- Ba3MgGe6Ru4Au5 (P-3m1): ML-DFT (r2SCAN) shear modulus 35 GPa
- NiRe2O8·4H2O (P-1): ML-r2SCAN+U shear modulus 13 GPa